Estimates for ideal, clean interfaces

Within ML-estimated r²SCAN+rVV10, KO (110) with an AlAs (110) overlayer is found to have a work of separation of 0.8 J/m². Within ML-estimated r²SCAN+rVV10, Ir3Si (110) with a ScAs (100) overlayer is found to have a work of separation of 3.7 J/m². Within ML-estimated r²SCAN+rVV10, TiIr3 (111) with a Ni2Si (001) overlayer is found to have a work of separation of 4.61 J/m². R3m Sb2TeSe2(0001) on Fm-3m YN(100) was studied in ML-estimated r²SCAN+rVV10, where its work of separation equals 0.55 J/m².